Estimates, from a fitted model

# ML-estimated dielectric constant; ML-estimated volume modulus [gigapascals]; ML-estimated elastic modulus E [GPa]; ML-estimated Debye temperature [kelvin]; ML-estimated band gap E_g [eV]
SrIBr | 8.9 25.4 29 156 5.54
SrSiPbO₅ | 19.3 103 120 377 3.18
Ba₃Ta₂CuO₉ | 26.9 139 180 366 2.76
Zn₂B₂O₅ (space group P1̄) | 7.2 95 110 462 4.31
Ni₃SeO₆ | 8.8 152 170 509 3.02
NdGdTeO₆ | 14.4 132 150 387 4.27
Sr2ZnSeO6 (space group C2/m) | 14.7 135 130 406 3.91
Ba1.95Sr0.05HoTaCe0.018O6.036 | 33.3 154 210 423 4.48
NaC₅O₅N₂H₅ | 4.53 17.8 26 328 3.44
LaHoSeO6 | 13.6 126 130 393 4.76
Sr5MgS6 | 10.1 57 90 330 4.03
BiKOSe | 41.6 39.4 49 190 1.30
Pb2.6Mn0.4O4 | 28.4 51 61 204 1.75
CoTiMoO₆ | 18.0 115 120 447 1.89
Ba3FeSbO6 (space group R-3c) | 15.3 95 110 315 1.71
GdMg4B3O10 | 9.0 139 170 619 6.34